crystal & space group & theory & mean electron mass [m_e] \\
\hline
C3H6NO5PZn & P21/c, no. 14 & ML-r2SCAN+rVV10 & 5 \\
Nd3Si2O8Cl & Pnma & ML-DFT (r2SCAN) & 1.2 \\
MgScO2Cl & P21/m, no. 11 & ML-r2SCAN+rVV10 & 2.1 \\
NH & C2/m, no. 12 & ML-r2SCAN+rVV10 & 1.2 \\